## Y₆AlAs₂S₃ in C2/m, No. 12
ML-DFT (r2SCAN) results
bare plasma frequency ω_pl: 3.2 eV

## Fe₃Al₂Ti₄ in C2, No. 5
ML-DFT (r2SCAN) results
electrical resistivity at 300 K: 101 μΩ·cm